Surrogate-model predictions

Si, antimony–oxygen defect pair (Sb_Si–O_Si) / estimated HSE06 / binding energy (positive if they attract) (Fermi level at the valence band's top): 0.38 eV
monoclinic HfO2, nickel–yttrium defect pair (Ni_i–Y_Hf) / ML-HSE06 / binding energy (positive if they attract) (Y_Hf(-1) + Ni_i(-2) → Y_Hf–Ni_i(-3)): -0.09 eV
c-BN, vacancy–antimony defect pair (Vac_N–Sb_B) / ML-predicted HSE06 / binding energy (positive if they attract) (between neutral defects): 6.38 eV
rutile GeO2, beryllium–fluorine defect pair (Be_i–F_O) / ML-HSE06 / binding energy (positive if they attract) (F_O(+1) + Be_i(+2) → F_O–Be_i(+3)): -0.72 eV
3C-SiC (F-43m, no. 216), complex formed by a vanadium substitutional on silicon and a germanium substitutional on carbon / surrogate HSE06 / binding energy (positive if they attract) (Ge_C(0) + vanadium_Si(-1) → Ge_C–vanadium_Si(-1)): 0.31 eV
α-quartz SiO2 (P3221, no. 154), tin–silver defect pair (Sn_Si–Ag_Si) / surrogate HSE06 / binding energy (positive if they attract) (Ag_Si(-3) + Sn_Si(0) → Ag_Si–Sn_Si(-3)): 0.18 eV
wurtzite AlN (P63mc), Mn on Al's site next to Y on Al's site / ML-HSE06 / binding energy (positive if they attract) (Fermi level at mid-gap): 0.06 eV
As1 Ga1, titanium–indium defect pair (Ti_Ga–In_Ga) / estimated HSE06 / binding energy (positive if they attract) (In_Ga(0) + Ti_Ga(0) → In_Ga–Ti_Ga(0)): 0.02 eV
α-CaF2, zirconium–hafnium defect pair (Zr_Ca–Hf_Ca) / ML-HSE06 / binding energy (positive if they attract) (Fermi level at the conduction band's bottom): 0.83 eV
wurtzite GaN (P63mc), Mg on Ga's site next to interstitial C / surrogate HSE06 / binding energy (positive if they attract) (Mg_Ga(-1) + C_i(+2) → Mg_Ga–C_i(+1)): 1.54 eV
β-Ga2O3, potassium–zirconium defect pair (K_i–Zr_Ga) / ML-estimated HSE06 / binding energy (positive if they attract) (Zr_Ga(+1) + K_i(+1) → Zr_Ga–K_i(+2)): -0.35 eV
anatase TiO2 (I41/amd), Ca on Ti's site next to Li on Ti's site / estimated HSE06 / binding energy (positive if they attract) (Ca_Ti(-2) + Li_Ti(0) → Ca_Ti–Li_Ti(-2)): 0.68 eV
bixbyite In2O3 (Ia-3), vacancy of In next to interstitial Mn / ML-predicted HSE06 / binding energy (positive if they attract) (v_In(0) + Mn_i(+3) → v_In–Mn_i(+3)): 2.97 eV
cubic Y2O3 (Ia-3, no. 206), zinc–silver defect pair (Zn_Y–Ag_Y) / ML-estimated HSE06 / binding energy (positive if they attract) (between neutral defects): 1.02 eV
molybdenite (MoS2) (P63/mmc, no. 194), cobalt–fluorine defect pair (Co_i–F_S) / ML-predicted HSE06 / binding energy (positive if they attract) (F_S(0) + Co_i(+1) → F_S–Co_i(+1)): 0.21 eV
α-Al2O3, sulfur–cadmium defect pair (S_O–Cd_Al) / estimated HSE06 / binding energy (positive if they attract) (Cd_Al(+1) + S_O(+2) → Cd_Al–S_O(+3)): 2.82 eV